Output of a DFT surrogate for materials that may not exist (not calculations).

CuNbS3 in Pnma, N on S's site, in the growth that favours it most; ML-r2SCAN with HSE06 band edges (remark: further charges may be stable); formation energy (EF = Eg/2): 2.2 eV
Al0.125Ga0.875N/In0.1875Al0.5625Ga0.25N heterojunction, (0001) orientation, at the in-plane lattice constant of AlN; ML-HSE06+SOC (remark: this method failed a lab check); conduction band discontinuity ΔEc (positive if higher in In0.1875Al0.5625Ga0.25N): -0.2 eV
ZnBe2Se3 (zinc beryllium selenide) in P6_1; ML-r2SCAN+rVV10; average electron effective mass: 0.5 m₀
YVO4 in Pc; ML-r2SCAN meta-GGA (remark: without LO-TO splitting); highest-frequency Γ mode without LO–TO splitting: 903 1/cm